A fitted model's guesses for possibly hypothetical materials:

Calculations on Au1 Ba2 Cs1 O4 (No. 123) with ML-r²SCAN yield a vibrational free energy at 600 K of -144 meV atom⁻¹.
With ML-r2SCAN+rVV10, we obtain for Ca10 S7 Se2 Te1 (No. 38) a vibrational free energy at 600 K of -137 meV atom⁻¹.
With ML-r2SCAN+rVV10, we obtain for C10H14In2Cl4MnN2O4 (No. 2) a vibrational free energy at 600 K of 99 meV atom⁻¹.
With ML-r2SCAN+U+rVV10, we obtain for Fe2 Ge3 O8 (No. 12) a vibrational free energy at 600 K of -21 meV atom⁻¹.